Task: estimate the ML-r2SCAN result for a neutral vacant Te site (Va_{Te}) in Mn3TeO6 (Pc, No. 7) (Te-rich).
Answer: defect formation energy 3.4 eV

Q: What does ML-r2SCAN+U give for a neutral vacant O site (Va_{O}) in Mn3Ga2Zr3O12 (Ia-3d, No. 230) (O-rich)?
A: The defect formation energy is 5.2 eV.

Q: What does ML-r2SCAN give for a neutral vacant O site (Va_{O}) in Sm2ZnTiO6 (P21/c, No. 14) (O-rich)?
A: The defect formation energy is 5.7 eV.

Task: estimate the ML-r2SCAN result for a neutral vacant Zn site (Va_{Zn}) in ZnGeP2 (I-42d, No. 122) (Zn-rich).
Answer: defect formation energy 3.2 eV

Q: What does ML-r2SCAN give for a neutral vacant N site (Va_{N}) in Be9C3N2 (Immm, No. 71) (N-rich)?
A: The defect formation energy is 5.3 eV.

Q: What does ML-r2SCAN give for a neutral vacant Sr site (Va_{Sr}) in Sr3Pt4Al4 (P4/mbm, No. 127) (Sr-rich)?
A: The defect formation energy is 2.2 eV.

Task: estimate the ML-r2SCAN result for a neutral vacant N site (Va_{N}) in MnFe2SnN (P4/mmm, No. 123) (N-rich).
Answer: defect formation energy 1.2 eV

Task: estimate the ML-r2SCAN result for a neutral vacant Ti site (Va_{Ti}) in Ti2SiO6 (P42/mcm, No. 132) (Ti-rich).
Answer: defect formation energy 14.5 eV

Q: What does ML-r2SCAN give for a neutral vacant Bi site (Va_{Bi}) in Nb2Cr3Bi5Au35 (Immm, No. 71) (Bi-rich)?
A: The defect formation energy is 0.7 eV.

Task: estimate the ML-r2SCAN result for a neutral vacant O site (Va_{O}) in Ca2PtGeO6 (P21/c, No. 14) (O-rich).
Answer: defect formation energy 2.9 eV

Task: estimate the ML-r2SCAN+rVV10 result for a neutral vacant O site (Va_{O}) in MoO2 (P63/mmc, No. 194) (O-rich).
Answer: defect formation energy 4.5 eV

Q: What does ML-r2SCAN give for a neutral vacant Al site (Va_{Al}) in La3Al3Si2 (Cmcm, No. 63) (Al-rich)?
A: The defect formation energy is 1.1 eV.